Surrogate-model predictions

ML-r2SCAN+rVV10 predicts that an Imma Zn2SnO4 (001) [spinel (100)]/I4/mmm Sr2ZnN2 (001) stack has a work of separation (WoS) of 1.8 J/m2.

ML-r2SCAN+rVV10 predicts that a P4_132 Ta3Al2C (100)/Pca2_1 ZrO2 (100) stack (remark: this method failed a lab check: work of separation) has a work of separation (WoS) of 2.4 J/m2.

ML-r2SCAN+rVV10 predicts that a Cmmm BiTi8O7 (010)/Fm-3m La (100) stack has a work of separation (WoS) of 2.3 J/m2.

ML-r2SCAN+rVV10 predicts that an I-42m Cu2ZnGeS4 (001)/Pnma BaI2 (100) stack has a work of separation (WoS) of 0.3 J/m2.

ML-r2SCAN+rVV10 predicts that a Pbcn W2C (010)/P6_3/mmc PtSb (10-10) stack has a work of separation (WoS) of 2.6 J/m2.